Estimates only: a machine-learned model predicted what each named method would give, and no value below is a calculation or measurement. Some random noise has been added.

ML-predicted r2SCAN work of separation (relaxed separated slabs minus the joined interface, per unit area, with the impurity on its preferred side) for Bi(0001) deposited over S impurities at 3.5e14 cm⁻² on B-ended aluminium diboride-type ZrB2(0001) (remark: not checked against measurements): 0.6 J/m2.
Modelling Pd(111) on spinel-type MgAl2O4(001) with N at 1/4 monolayer coverage where the two meet (remark: this method failed a lab check: a work of adhesion's change between two substrates) with ML-predicted r2SCAN+rVV10, one finds that the relaxed work of separation (impurity left on the energetically preferred surface) is 0.8 J/m2.
ML-predicted r2SCAN predicts the relaxed separation work for an interface holding 10.3 atoms of N per square nanometre between Ir(111) and RuO2(101) (rutile structure) (remark: not checked against measurements) to be 0.8 J/m².
At the ML-predicted r2SCAN level, the relaxed separation work for a layer of Nb(110) on a substrate of Mo2C(111) (ζ-Fe2N structure) with 6.1e14 Cl atoms per square centimetre sandwiched between them (remark: not checked against measurements) is 0.6 J/m².
The ML-predicted r2SCAN+rVV10 data give the film-substrate work of separation (including relaxation, with the impurity remaining on the surface where it is more stable) for rhombohedral perovskite-type LaAlO3(10-14) coated with CuPd(110), with H at a dose of 9.9e14 cm^-2 at the boundary (remark: this method failed a lab check: a work of adhesion's change between two substrates) as 1.0 J/m2.
We report the ML-predicted r2SCAN work of separation (relaxed, with the impurity staying on whichever surface gives the lower energy) for the interface between Sb(0001) and Mo-ended A15-type Mo3Si(001) containing B at a coverage of 1.17 ML (remark: not checked against measurements) as about 1.3 J/m2.
[ML-predicted r2SCAN+rVV10] The work of separation (relaxed, with the impurity staying on whichever surface gives the lower energy) for TiN(001) deposited over a sheet density of 9.7e14 Al atoms per cm² on quartz-type SiO2(0001) (remark: this method failed a lab check: a work of adhesion's change between two substrates) is 0.6 J/m².
The ML-predicted r2SCAN functional places the work of separation for an interface holding 1/2 ML of Ti between CuPd(110) and zircon-type YVO4(100) (remark: not checked against measurements) at 1.9 J/m².
For a layer of Sn(100) on a substrate of rhombohedral trifluoride-type AlF3(01-12) with an amount of H equivalent to 1.10 ML sandwiched between them (remark: not checked against measurements), the work of adhesion (energy per area to part the interface into relaxed surfaces, leaving the impurity where the energy is lower) at the ML-predicted r2SCAN level of theory is about 0.1 J/m².
For an interface holding 11.7 atoms/nm² of C between RuAl(110) and α-MoB-type WB(112) (remark: this method has passed no lab check, and failed one on pairs that react), we find the ML-predicted r2SCAN+rVV10 relaxed work of separation to be about 3.11 J/m2.
The ML-predicted r2SCAN result for the relaxed adhesion energy (work per area to split the interface, minimized over which surface keeps the impurity) of an interface holding 7.7e14 Mg atoms per square centimetre between Zr(0001) and AlF3(11-20) (rhombohedral trifluoride structure) (remark: not checked against measurements) is 0.8 J/m2.
This section concerns Mo(110) on Sr-ended orthorhombic perovskite-type SrZrO3(101) with F impurities at 1.2e15 cm⁻² between them (remark: not checked against measurements), whose relaxed film-substrate work of separation in ML-predicted r2SCAN is about 0.6 J/m².
